ZnVSbO5 [P21/m] by ML-r2SCAN, quasi-harmonic to first order => average linear CTE at room temperature (r2SCAN) 7.2 ppm/°C
Mg–As–Se glass (11 at.% Mg, 14 at.% As and 75 at.% Se) by ML-HSE06 (remark: a learned potential made the glass) => estimated bandgap without tail states 2.17 eV
Si(001)–Pd5B2 interface, with interfacial Ge by ML-r²SCAN => interface energy 0.21 J/m2
FeAg2I4 [I-42m], (213) facet by ML-r2SCAN+rVV10 => specific surface energy 0.22 J/m2
Ag(Na) alloy at 600 K by ML-r²SCAN => grain-boundary segregation free energy ΔG_seg -0.25 eV
Sb–Te–Se glass (11 at.% Sb, 55 at.% Te and 34 at.% Se) by ML-r2SCAN+D3 (remark: a learned potential made the glass) => ΔE_form 0.04 eV per atom
SiPSrOx glass (Si:P:Sr = 62:21:17) by ML-r2SCAN+rVV10 (remark: a learned potential made the glass) => mass density ρm 2.70 g/cc
C2H2F3KO4Ru [P21/c], (100) facet, from the bulk band edges by ML-HSE06 => E_vac − E_VBM 6.26 eV